LaGa<sub>3</sub>Fe<sub>4</sub>O<sub>12</sub> (lanthanum gallium iron oxide) (space group P1, No. 1)
functional: ML-r2SCAN+U
G-modulus: 77 GPa

La<sub>4</sub>SbO<sub>4</sub>I (space group P-1, No. 2)
functional: ML-r2SCAN+D4
G-modulus: 31 GPa